Machine-learning estimates, not calculations

3C-SiC, diffusion of carbon-site fluorine via carbon vacancies, q=+1 by ML-DFT-HSE06 -> migration barrier 4.3 eV